Estimates, from a fitted model

Columns: ML-estimated Debye temperature [kelvins]; ML-estimated room-temperature thermal conductivity [W/m·K]; ML-estimated linear thermal expansion coefficient [10⁻⁶/K]
P4/nmm LaFePS | 340, 3.04, 13
K0.95Ni1.674Ga0.186Se2 | 197, 2.25, 26
Hf3Co4Si4 | 424, 8.2, 9
KSm2IrO6 | 334, 2.32, 11
TaAlZn2 | 398, 48.8, 11
YbGa4Co | 301, 23.9, 16
YFe12 | 420, 18.0, 10
Li2CdGeSe4 | 227, 2.06, 10
Li13C4 | 524, 13.1, 25
PbS2 | 206, 1.46, 16
Pd2Pt3 | 258, 65, 10
P-3m1 Sr(HO)2 | 335, 8.5, 14
CrAlV2 | 490, 17.6, 11
LaSr0.46Ba0.54NiO4 | 367, 3.36, 13
Im-3m GdMnMo | 255, 10.0, 10
Cmcm SnBi | 143, 23.2, 18
B5As3 | 623, 99, 6.0
SrSn3 | 196, 12.7, 19
ZrLa | 187, 11.7, 7.8
EuTe0.6S0.4 | 207, 1.71, 14
LaAgO2 | 250, 4.75, 4.5
Ni2SbMo | 250, 14.5, 12
BaOs4As12 | 343, 3.88, 9
Nb0.83Mn2.17 | 412, 6.3, 14